ML estimates.

TaW8N9 (C2221) | ML-DFT-r2SCAN | bulk modulus B_0 367 GPa
Be3Ti in contact with a-ZrO2, with 7 interfacial O atoms per nm² | ML-DFT-r2SCAN (remark: a learned potential made the glass) | unrelaxed interfacial separation energy per unit area 3.31 J m-2
Al2Se2S (Cc) | ML-DFT-HSE06 | predicted band gap 3.40 eV
amorphous Ni-Al-Mg-Pd (38 at.% Al, 12 at.% Mg and 5 at.% Pd, balance Ni) | ML-DFT-r2SCAN (remark: a learned potential made the glass; the modulus is about 15% above a fully relaxed glass's) | tensile modulus 113 GPa